# Output of a DFT surrogate for known or invented materials (not simulated directly)

Formula; Symmetry; Method; Bulk modulus B0 [GPa]
ErNiGaBe; Pmmm; ML-r2SCAN meta-GGA; 104
ZnCoMn2N; P4/mmm; ML-r2SCAN meta-GGA; 147
Al2CrV3; Cmmm; ML-r2SCAN meta-GGA; 120
GaHgAsS; R3m; ML-r²SCAN+rVV10; 68
CdY6LaTe11; P63; ML-r²SCAN+rVV10; 43
GaOs3Cu2; Cmmm; ML-r2SCAN meta-GGA; 257
Rh3Th2; P-3m1; ML-DFT (PBEsol); 132
WCd23Be8Te32; P-42m; ML-r²SCAN+rVV10; 44
Sc5S6; P-31c; ML-r²SCAN+rVV10; 89
MgNaSb; I212121; ML-r2SCAN meta-GGA; 30
Zr5Ni5Ba6K4O30; R-3m; ML-r2SCAN meta-GGA; 128
BiYSr2O6; Pn-3; ML-r2SCAN meta-GGA; 124